Within ML-r²SCAN+rVV10, melt-quenched amorphous In21Sb38Te19Se22 (at.%) (remark: a learned potential made the glass) is found to have a formation energy of -0.16 eV/atom.